Every entry in this file is a machine-learned estimate of what the listed functional would return, not a calculated or measured result. Some random noise has been added.

For a defect pair in ML molybdenum ditelluride with an added boron atom on top of the layer next to nitrogen occupying one Mo site, ML-estimated HSE06 hybrid DFT gives the neutral-pair binding energy as about 2.5 eV.
The ML-estimated HSE06 hybrid DFT prediction for the pair binding energy for neutral defects (> 0 is attractive) of the H-Ba pair (H_S–Ba_Mo) in 2H-MoS2 (P6_3/mmc, hexagonal) is 2.3 eV.
The value we adopt for the ML-estimated HSE06 hybrid DFT binding energy (positive if they attract) (between neutral defects) of the Mn_Al-Ni_i complex in θ-aluminum(III) oxide is 1.3 eV.
The predicted pair binding energy for neutral defects (isolated defects minus complex) for a germanium–fluorine defect pair (Ge(Hf)–Fᵢ) in ordered Hf₀.₅Zr₀.₅O₂ (Pc, #7, ordered alloy phase), using ML-estimated HSE06 hybrid DFT, is about 0.5 eV.
For a pair made of substitutional Si on the Al site and substitutional Sb on the N site in wurtzite AlN (P63mc, #186), the binding energy E_b for neutral pair from neutral constituents (energy cost of separating the pair) expected from ML-estimated HSE06 hybrid DFT is 0.78 eV.
For a system consisting of the complex formed by a substitutional Co impurity at the Si site and a substitutional Cr impurity at the Si site in 4H-SiC, the ML-estimated HSE06 hybrid DFT binding energy E$_{b}$ (isolated defects minus complex) for neutral defects is 1.0 eV.
